Surrogate-model predictions

1. orthorhombic Ru5Si3(010)/cubic BaO(100): ML-predicted r2SCAN+rVV10 (remark: this method failed a lab check: work of separation) work of separation per unit area 1.6 J/m²
2. cubic LaSn3(110)/tetragonal MnIr(110): ML-predicted r2SCAN+rVV10 work of separation per unit area 2.7 J/m²
3. tetragonal TaMoN(001)/hexagonal NbN(10-10): ML-predicted r2SCAN+rVV10 work of separation per unit area 1.6 J/m²
4. orthorhombic PtSi(011)/cubic TiCoSb(110): ML-predicted r2SCAN+rVV10 (remark: this method failed a lab check: work of separation) work of separation per unit area 2.6 J/m²
5. cubic NbO(110)/orthorhombic NiSb2(110): ML-predicted r2SCAN+rVV10 work of separation per unit area 1.9 J/m²
6. hexagonal Os(0001)/hexagonal ZrTe(10-10): ML-predicted r2SCAN+rVV10 work of separation per unit area 1.8 J/m²
7. Pm-3m SrMg(111) on Cmcm CaAg(001): ML-predicted r2SCAN+rVV10 work of separation per unit area 1.3 J/m²
8. cubic ThTe(110)/monoclinic Ca3WO6(001): ML-predicted r2SCAN+rVV10 (remark: this method failed a lab check: work of separation) work of separation per unit area 1.8 J/m²
9. Pb(001) on O-ended PdCoO2(0001) (delafossite structure): ML-predicted r2SCAN+rVV10 (remark: this method has passed no lab check, and failed one on pairs that react) interface separation energy 2.3 J/m²
10. W(111) (Im-3m)/cubic Fe(110): ML-predicted r2SCAN+rVV10 work of separation per unit area 4.8 J/m²
11. TaN(10-10) (P-6m2)/orthorhombic SrZrO3(010): ML-predicted r2SCAN+rVV10 (remark: this method failed a lab check: work of separation) work of separation per unit area 1.9 J/m²
12. cubic Ir(100)/W(110) (Im-3m): ML-predicted r2SCAN+rVV10 work of separation per unit area 7.2 J/m²
13. rhombohedral MgPdF6(01-12)/orthorhombic ZrO2(100): ML-predicted r2SCAN+rVV10 work of separation per unit area 1.2 J/m²
14. cubic LaH2(111)/cubic LaNi2(111): ML-predicted r2SCAN+rVV10 work of separation per unit area 1.4 J/m²
15. tetragonal MnIr(112)/hexagonal Ti5Si3(10-10): ML-predicted r2SCAN+rVV10 work of separation per unit area 4.8 J/m²
16. hexagonal YGa2(0001)/tetragonal BaNb4O6(001): ML-predicted r2SCAN+rVV10 work of separation per unit area 2.1 J/m²
17. cubic ErMg(111)/hexagonal Ti2GaN(10-11): ML-predicted r2SCAN+rVV10 work of separation per unit area 2.7 J/m²
18. Pm-3m ScAl3(110) on Im-3m W(110): ML-predicted r2SCAN+rVV10 work of separation per unit area 3.6 J/m²
19. cubic VTc(110)/rhombohedral ZrCl2(0001): ML-predicted r2SCAN+rVV10 (remark: this method failed a lab check: work of separation) work of separation per unit area 0.3 J/m²
20. C2/m CoGe(100) on R-3m SrSn2As2(0001): ML-predicted r2SCAN+rVV10 work of separation per unit area 1.3 J/m²
21. monoclinic TaSb2(001)/hexagonal Ti3Se4(10-10): ML-predicted r2SCAN+rVV10 work of separation per unit area 2.3 J/m²
22. hexagonal NiAs(10-10)/orthorhombic Ir2Si(010): ML-predicted r2SCAN+rVV10 work of separation per unit area 2.4 J/m²
23. Pnnm Pd2B(101) on Pnma Sr2Ge(001): ML-predicted r2SCAN+rVV10 (remark: this method failed a lab check: work of separation) work of separation per unit area 2 J/m²
24. cubic NbO(100)/tetragonal CuAl2(211): ML-predicted r2SCAN+rVV10 work of separation per unit area 3.2 J/m²